According to ML-r2SCAN + SOC, Br<sub>6</sub>CaCsY (P-31c) has an E<sub>g</sub> (r2SCAN+SOC) of 4.9 eV.
According to ML-r2SCAN + SOC, CoGa<sub>2</sub>IrNb<sub>2</sub> (Pm) has an E<sub>g</sub> (r2SCAN+SOC) of 0.5 eV.
According to ML-r2SCAN + SOC, O<sub>4</sub>Tl<sub>2</sub>W (I4/mmm) has an E<sub>g</sub> (r2SCAN+SOC) of 1.4 eV.
At the ML-r2SCAN + SOC level, NaO<sub>5</sub>PTe (P-1) shows an E<sub>g</sub> (r2SCAN+SOC) of 4.2 eV.
At the ML-r2SCAN + SOC level, AsBBa<sub>3</sub>O<sub>3</sub> (P6<sub>3</sub>/mmc) shows an E<sub>g</sub> (r2SCAN+SOC) of 1.8 eV.
At the ML-r2SCAN + SOC level, CuGe<sub>12</sub>H<sub>11</sub>IOV<sub>3</sub> (P-1) shows an E<sub>g</sub> (r2SCAN+SOC) of 0.8 eV.
At the ML-r2SCAN + SOC level, BiCl<sub>5</sub>LiNa (C2/c) shows an E<sub>g</sub> (r2SCAN+SOC) of 3.0 eV.
At the ML-r2SCAN + SOC level, Cs8K3NaBr12 (R3) shows an E<sub>g</sub> (r2SCAN+SOC) of 4.7 eV.
According to ML-r2SCAN + SOC, Bi<sub>32</sub>Ca<sub>15</sub>GeO<sub>64</sub> (C2/m) has an E<sub>g</sub> (r2SCAN+SOC) of 1.4 eV.
According to ML-r2SCAN + SOC, Ca<sub>2</sub>Cl<sub>11</sub>Cs<sub>2</sub>K<sub>3</sub>Sr (P2<sub>1</sub>/m) has an E<sub>g</sub> (r2SCAN+SOC) of 5.8 eV.
At the ML-r2SCAN + SOC level, Mg<sub>2</sub>OSe (Pmmn) shows an E<sub>g</sub> (r2SCAN+SOC) of 3.2 eV.
At the ML-r2SCAN + SOC level, Cl<sub>6</sub>Cs<sub>3</sub>InTl<sub>2</sub> (C2/m) shows an E<sub>g</sub> (r2SCAN+SOC) of 3.1 eV.
At the ML-r2SCAN + SOC level, BaLu<sub>6</sub>O<sub>24</sub>Si<sub>7</sub> (P2<sub>1</sub>/m) shows an E<sub>g</sub> (r2SCAN+SOC) of 5.4 eV.
At the ML-r2SCAN + SOC level, C6H4O2NI (P-1) shows an E<sub>g</sub> (r2SCAN+SOC) of 2.2 eV.
According to ML-r2SCAN + SOC, NaO<sub>3</sub>Pa (R3c) has an E<sub>g</sub> (r2SCAN+SOC) of 3.2 eV.
According to ML-r2SCAN + SOC, Cl<sub>2</sub>H<sub>7</sub>NP<sub>6</sub> (P-1) has an E<sub>g</sub> (r2SCAN+SOC) of 3.0 eV.
At the ML-r2SCAN + SOC level, Ca<sub>2</sub>OTe (P4/nmm) shows an E<sub>g</sub> (r2SCAN+SOC) of 2.2 eV.
According to ML-r2SCAN + SOC, BaO<sub>4</sub>PaRb (I4mm) has an E<sub>g</sub> (r2SCAN+SOC) of 3.2 eV.
According to ML-r2SCAN + SOC, Ge<sub>2</sub>O<sub>7</sub>Rb<sub>2</sub>Zr (C2/c) has an E<sub>g</sub> (r2SCAN+SOC) of 4.6 eV.
At the ML-r2SCAN + SOC level, Li<sub>2</sub>O<sub>7</sub>W<sub>2</sub> (P2<sub>1</sub>) shows an E<sub>g</sub> (r2SCAN+SOC) of 3.4 eV.
According to ML-r2SCAN + SOC, AsBrSe (P3m1) has an E<sub>g</sub> (r2SCAN+SOC) of 1.2 eV.
At the ML-r2SCAN + SOC level, Ge<sub>4</sub>InLi<sub>5</sub>O<sub>12</sub> (P-1) shows an E<sub>g</sub> (r2SCAN+SOC) of 3.9 eV.
At the ML-r2SCAN + SOC level, H6C18IBr2O3F6 (P-1) shows an E<sub>g</sub> (r2SCAN+SOC) of 0.9 eV.
At the ML-r2SCAN + SOC level, C<sub>4</sub>H<sub>10</sub>Cl<sub>2</sub>O<sub>2</sub>Zn (P2<sub>1</sub>/c) shows an E<sub>g</sub> (r2SCAN+SOC) of 5.5 eV.